Surrogate-model predictions

| Crystal | Theory | Remark | Result |
|---|---|---|---|
| Fm-3m Pt(111) on Pm-3m SrZrO3(100) | ML-estimated r2SCAN+rVV10 | this method failed a lab check: work of separation | work of separation per unit area 1.6 J/m^2 |
| C15 MgCu2(111) deposited on hexagonal TaB2(0001) | ML-estimated r2SCAN+rVV10 | - | work of separation per unit area 4.02 J/m^2 |
| Pm-3m Ti3AlC(100) on Fm-3m KF(100) | ML-estimated r2SCAN+rVV10 | this method failed a lab check: work of separation | work of separation per unit area 0.51 J/m^2 |
| tetragonal TaO2(100) deposited on tetragonal Sr4As2O(101) | ML-estimated r2SCAN+rVV10 | this method failed a lab check: work of separation | work of separation per unit area 1.04 J/m^2 |
| tetragonal TaO2(101) deposited on fcc Cu(100) | ML-estimated r2SCAN+rVV10 | - | work of separation per unit area 1.7 J/m^2 |
| orthorhombic Fe3Al2Si4(010) deposited on orthorhombic Pd2B(101) | ML-estimated r2SCAN+rVV10 | - | work of separation per unit area 3.02 J/m^2 |
| α-Cr2O3(0001) deposited on trigonal CaCd2As2(0001) | ML-estimated r2SCAN+rVV10 | - | work of separation per unit area 1.22 J/m^2 |
| monoclinic Bi2O3(10-1) deposited on tetragonal Sr2ZnN2(001) | ML-estimated r2SCAN+rVV10 | - | work of separation per unit area 0.79 J/m^2 |
| hexagonal Hf2S(0001) deposited on tetragonal CdSnAs2(100) | ML-estimated r2SCAN+rVV10 | this method failed a lab check: work of separation | work of separation per unit area 2.5 J/m^2 |
| orthorhombic CuTe(001) deposited on hexagonal SrAgP(0001) | ML-estimated r2SCAN+rVV10 | this method failed a lab check: work of separation | work of separation per unit area 0.85 J/m^2 |
| cubic MgPd(100) deposited on defect chalcopyrite ZnIn2Se4(001) | ML-estimated r2SCAN+rVV10 | this method failed a lab check: work of separation | work of separation per unit area 1.68 J/m^2 |
| tetragonal TiAl(001) deposited on orthorhombic BiF3(010) | ML-estimated r2SCAN+rVV10 | this method failed a lab check: work of separation | work of separation per unit area 3.35 J/m^2 |
| cubic YSe(100) deposited on cubic LaN(100) | ML-estimated r2SCAN+rVV10 | this method failed a lab check: work of separation | work of separation per unit area 0.92 J/m^2 |
| orthorhombic Sb2Se3(100) deposited on cubic CaSe(100) | ML-estimated r2SCAN+rVV10 | - | work of separation per unit area 0.26 J/m^2 |
| cubic LaS(100) deposited on NaTl-type LiGa(100) | ML-estimated r2SCAN+rVV10 | - | work of separation per unit area 1.42 J/m^2 |
| cubic Fe4N(100) deposited on trigonal BaMg2As2(0001) | ML-estimated r2SCAN+rVV10 | this method failed a lab check: work of separation | work of separation per unit area 1.91 J/m^2 |
| P-3m1 MgBr2(0001) on C2/m Ga4GeO8(001) | ML-estimated r2SCAN+rVV10 | - | work of separation per unit area 0.24 J/m^2 |
| cubic TbHg(100) deposited on cubic BaF2(111) | ML-estimated r2SCAN+rVV10 | this method failed a lab check: work of separation | work of separation per unit area 0.74 J/m^2 |
| cubic MgS(100) deposited on half-Heusler LiAlSi(100) | ML-estimated r2SCAN+rVV10 | - | work of separation per unit area 0.66 J/m^2 |
| Ibam Ba2ZnSb2(110) on I4/m Ga2Te5(100) | ML-estimated r2SCAN+rVV10 | - | work of separation per unit area 0.67 J/m^2 |
| tetragonal HfSiS(001) deposited on tetragonal Ta2Ni(110) | ML-estimated r2SCAN+rVV10 | - | work of separation per unit area 2.8 J/m^2 |
| rhombohedral Ni3S2(10-11) deposited on α2-Ti3Al(0001) | ML-estimated r2SCAN+rVV10 | - | work of separation per unit area 3.42 J/m^2 |
| orthorhombic BaAg2(112) deposited on trigonal CaMg2N2(0001) | ML-estimated r2SCAN+rVV10 | this method failed a lab check: work of separation | work of separation per unit area 0.94 J/m^2 |
| Heusler Co2MnGe(110) deposited on rhombohedral IrF3(10-14) | ML-estimated r2SCAN+rVV10 | this method failed a lab check: work of separation | work of separation per unit area 2.92 J/m^2 |
| hexagonal LaCu2(0001) deposited on chalcopyrite-type CuPN2(100) | ML-estimated r2SCAN+rVV10 | this method failed a lab check: work of separation | work of separation per unit area 3.81 J/m^2 |
| Pb(001) on MgSiN2(100) (β-NaFeO2 structure) | ML-estimated r2SCAN+rVV10 | this method failed its lab check | interface separation energy 0.86 J/m^2 |
| Nb(110) on CaWO4(001) | ML-estimated r2SCAN+rVV10 | this method failed a lab check: a work of adhesion's change between two substrates | interface separation energy 1.61 J/m^2 |
| hexagonal Tb(10-10) deposited on B20 PdGa(100) | ML-estimated r2SCAN+rVV10 | - | work of separation per unit area 2.88 J/m^2 |
| fluorite-type PrH2(111) deposited on tetragonal ZrH2(101) | ML-estimated r2SCAN+rVV10 | - | work of separation per unit area 1.41 J/m^2 |
| CsCl-type YbPd(111) deposited on bcc Na(110) | ML-estimated r2SCAN+rVV10 | - | work of separation per unit area 1.1 J/m^2 |
| fcc Al(111) deposited on hexagonal Al5C3N(0001) | ML-estimated r2SCAN+rVV10 | this method failed a lab check: work of separation | work of separation per unit area 0.93 J/m^2 |
| I4/mcm Hf2Si(211) on Fm-3m HfC(100) | ML-estimated r2SCAN+rVV10 | - | work of separation per unit area 2.6 J/m^2 |